Surrogate-model predictions

beta-Si3N4 in P6_3/m, hexagonal, defect pair of a titanium-on-silicon substitution and beryllium at an interstitial site by ML-predicted hybrid DFT (HSE06) (remark: shallow levels aren't counted) → transition level above valence band (-1/-2) 5.11 eV
m-HfO2, defect pair of a beryllium-on-hafnium substitution and nitrogen at an interstitial site by ML-predicted hybrid DFT (HSE06) → binding energy (positive if they attract) (Be_Hf(-2) + N_i(+2) → Be_Hf–N_i(0)) 3.09 eV
BAs in F-43m, Ag migration by the vacancy mechanism, zinc-blende, on B's site, paired with a vacancy of B, charge 0 by ML-predicted DFT (r2SCAN) → migration barrier 3.29 eV
sinoite (Si2N2O), defect pair of a silver-on-silicon substitution and a beryllium-on-silicon substitution by ML-estimated hybrid DFT (HSE06) → binding energy (positive if they attract) (between neutral defects) 1.61 eV
α-quartz GeO2 in P3_121, trigonal, Pd_i migration, 1+ charge state by ML-predicted hybrid DFT (HSE06) → migration barrier 0.46 eV
anatase TiO2, defect pair of a beryllium-on-titanium substitution and a germanium-on-titanium substitution by surrogate hybrid DFT (HSE06) → binding energy (positive if they attract) (Be_Ti(-2) + Ge_Ti(0) → Be_Ti–Ge_Ti(-2)) 0.13 eV
4H-SiC, defect pair of a silver-on-silicon substitution and copper at an interstitial site by ML-estimated hybrid DFT (HSE06) → binding energy (positive if they attract) (Fermi level at the valence band's top) 0.51 eV
A-type La2O3, defect pair of a nitrogen-on-oxygen substitution and a sulfur-on-oxygen substitution by ML-estimated hybrid DFT (HSE06) (remark: shallow levels aren't counted) → transition level above valence band (+5/+3) 1.66 eV